InCuTe0.05Se1.95 has an ML-estimated conduction-band effective mass that is 0.058 m_e.